Machine-learning estimates for known or invented materials.

| Formula | Space group | Method | Remark | Result |
|---|---|---|---|---|
| CoLaO$_{5}$Sr$_{2}$ | Fmmm | ML-r2SCAN+U | - | estimated electronic band gap 1.51 eV |
| NbNiRh$_{2}$ | R$\bar{3}$m | ML-DFT (r2SCAN) | - | modulus of rigidity 118 GPa |
| TiN(001)/BaF$_{2}$(110) | - | ML-r2SCAN+rVV10 | this method failed a lab check | reversible work per unit area to separate the interface into two free surfaces 0.59 J/m² |
| Tl(0001)/Zr-terminated SrZrO$_{3}$(101) | - | ML-r2SCAN+rVV10 with HSE06 band edges | - | electron barrier height 1.77 eV |
| CoFe$_{3}$Te$_{4}$Ti$_{4}$ | P$\bar{4}$2m | ML-DFT (r2SCAN) | - | bulk modulus B 115 GPa |
| Sc2Te2O7 | C2/m | ML-DFT (r2SCAN) | - | bulk modulus B 72 GPa |
| Ba24VMo7S48 | P1 | ML-DFT (r2SCAN) | - | modulus of rigidity 15.7 GPa |
| La$_{2}$Li$_{6}$Mg$_{3}$Si$_{3}$Te$_{15}$ | C2/m | ML-r2SCAN+rVV10 | - | conduction-band effective mass 0.57 m₀ |